Values estimated by a neural network for materials that may not exist (not simulated directly):

crystal  symmetry  system  theory  remark  ε(0/-) − Ev [eV]
BaZrF6  R-3m  substitutional Al impurity at the Zr site  ML-DD-RSH-CAM  further charges may be stable  4.4
Sr4Mo3WO16  P-3  H interstitial  ML-DD-RSH-CAM  further charges may be stable  6.0
ZnMg3Te4  P-43m  Zn vacancy  ML-HSE06  further charges may be stable  0.9
Cu2BeSiSe4  I-42m  substitutional Al impurity at the Si site  ML-HSE06  further charges may be stable  0.1
AgBS2  I-42d  S-on-B antisite  ML-r2SCAN with HSE06 band edges  further charges may be stable  1.2
Ac2O3  C2/m  substitutional N impurity at the O site  ML-HSE06  further charges may be stable  2.1
BaSr2SnS4  Imma  Sr vacancy  ML-r2SCAN with HSE06 band edges  further charges may be stable  0.4
PbTiO4  I41/a  Pb vacancy  ML-r2SCAN with HSE06 band edges  further charges may be stable  1.6
Bi3SbO7  P-1  Si on Sb's site  ML-HSE06  further charges may be stable  0.6
ZnIn2Se2Te2  P1  Li on Zn's site  ML-DD-RSH-CAM  further charges may be stable  0.1
Cd4Te3S  Pmm2  substitutional P impurity at the S site  ML-HSE06  further charges may be stable  0.2
Zn3Te2Se  Cc  substitutional N impurity at the Te site  ML-HSE06  further charges may be stable  0.0
CaYSiO3N  Pnma  N-on-Y antisite  ML-HSE06  further charges may be stable  2.3
BaMgTe2  Pnma  substitutional As impurity at the Te site  ML-r2SCAN+rVV10 with HSE06 band edges  further charges may be stable  0.6
GaAlO3  C2/m  Ru on Ga's site  ML-HSE06  further charges may be stable  4.6
PdSeO4  C2/c  N on O's site  ML-HSE06  further charges may be stable  2.3